Neural-network predictions for known or invented materials

gallium [R-3m, No. 166], Pt at infinite dilution by ML-r²SCAN+rVV10 → solution energy relative to the elemental solute -0.81 eV
PdSr3Y [Cm, No. 8] by ML-r²SCAN → modulus of rigidity 10.0 GPa
LiAc2Te3 [P3], (0001) surface by ML-r²SCAN+rVV10 → E_vac − EF 2.72 eV
CdSe(10-10) with a ScB12 overlayer by ML-r²SCAN → interfacial energy 1.54 J/m2
Ir2La3N4SW2 [P-1, No. 2] by ML-r²SCAN, quasi-harmonic to first order → αV/3 at room temperature (r2SCAN) 6.9 10⁻⁶/K
Cu2Ge4Pd3 [C2/m, No. 12] by ML-r²SCAN → ΔEf -0.17 eV/atom
amorphous Si49B47Al4 oxide by ML-r²SCAN+rVV10 (remark: a learned potential made the glass) → material density 2.05 g/cc
Pt7Rh3(111) surface [C2/m, No. 12] by ML-r²SCAN → specific surface energy 2.09 J/m2
fcc hafnium, Ni at infinite dilution by ML-r²SCAN → solution energy relative to the elemental solute 0.56 eV
GaIn3Na3 [Cmcm, No. 63] by ML-r²SCAN → plasma frequency 3.27 eV
Sc2O3(100) on a MoSe2(0001) substrate by ML-r²SCAN+rVV10 with HSE06 band edges → valence band offset of Sc2O3 with respect to MoSe2 -1.52 eV
CaO(001)–W(110) interface by ML-r²SCAN+rVV10 with HSE06 band edges → Schottky barrier height for electrons 2.02 eV
BeGd2O5Sr(101) surface [Pnma, No. 62], from the bulk band edges by ML-r²SCAN → IP 5.13 eV
GdO12Tl3W2 [R-3, No. 148], temperature: 300 by ML-r²SCAN+rVV10 → lattice contribution to the thermal conductivity at room temperature (directional average, single isotope per element, r2SCAN + BTE) 2.21 W m-1 K-1
Si(001) with a CuZn overlayer, with B segregation by ML-r²SCAN → interfacial energy 1.13 J/m2
AlAs/AlAs1−xPx (x = 0.0625) interface, pseudomorphic on GaAs(001) by ML-HSE06 + spin-orbit coupling (remark: this method failed a lab check) → valence band offset of AlAs with respect to AlAs0.9375P0.0625 0.03 eV
F6GaRb2W [Fm-3m, No. 225] by ML-r²SCAN+U → ΔEf -2.64 eV/atom
AgHMoO4(100) surface [P21/c, No. 14], from the bulk band edges by ML-HSE → IP 7.27 eV
Cd2La2O5 [Pnma, No. 62], 300 K by ML-r²SCAN → lattice thermal conductivity κl in the absence of isotopic disorder 2.22 W m-1 K-1
ordered Cd0.5Zn0.5Al2O4 [F-43m, No. 216] by ML-r²SCAN → static dielectric constant κ 9.4
CsVOCl4 [C2], O vacancy by ML-HSE (remark: further charges may be stable) → acceptor ionization energy (0/1-) 2.49 eV
Mo3N3ScZr2 [Pmmn, No. 59] by ML-r²SCAN → estimated band gap 0.00 eV
AlN(0001) with a TiZn3 overlayer by ML-r²SCAN with HSE06 band edges (remark: this method failed a lab check) → Schottky barrier height for electrons 2.63 eV
GaLaZn2(010) surface [Amm2, No. 38] by an ML model of the study of adsorption in HSE06+D4 (starting from r²SCAN's structures) → HSE06+D4 adsorption energy of hydrogen -0.61 eV